Estimates, from a fitted model

Columns: ML-estimated band gap E_g [electronvolts]; ML-estimated optical dielectric constant; ML-estimated shear modulus [GPa]; ML-estimated Debye characteristic temperature [K]; ML-estimated enthalpy of formation from the elements [eV/atom]
AgCa2SbS4 1.98 7.2 22.8 268 -1.30
FeBaO2 1.71 4.7 40.8 337 -2.25
I6K4Se 2.06 3.7 5.3 118 -1.17
FeSr3S4Cl 1.56 4.9 23.1 274 -1.97
Rb1.25Cs0.75VAgS4 1.77 4.5 8.4 169 -1.03
CuCd3Se2Cl4 2.22 4.3 12.6 180 -0.95
Ga0.2Fe0.8I2 2.98 4.8 8.2 129 -0.45
ZnCaSrSb2 0.62 10 23.2 235 -0.90
Na5CoTeIO5 (Pnma) 2.67 3.1 18.4 276 -1.60
Cd0.06In0.95Te0.05As0.94 0.55 12 26.4 233 -0.27
Gd2AsI3 1.63 6.1 14.0 156 -1.58
NaAlGe2Se6 2.52 5.8 13.9 203 -0.72
Ir2Ba6N6O 0.25 8 26.8 218 -0.91
Cu1.12Al0.9Se1.88 2.61 6.1 28.1 268 -0.76
Ag4KAsO4 2.44 4.6 15.5 197 -0.84
AlKSe2 3.54 4.1 10.4 191 -1.35
As0.07P0.93 0.45 10 21.0 305 -0.03
CsCu2F3 3.72 2.6 9.5 175 -1.87
TlRb2Te2 (I4/mmm) 1.44 5.8 7.6 116 -0.84
Fe0.66Co0.34Sb2S4 0.83 11 20.0 245 -0.37
Mn0.7Zn0.3GeN2 2.64 5.3 76 531 -0.40
Sb2Se0.6S2.4 1.48 13 16.2 206 -0.28
K0.17Cs0.83SnH3 3.06 4.2 6.3 155 -0.13
KSbSe4 1.69 6.7 9.1 157 -0.52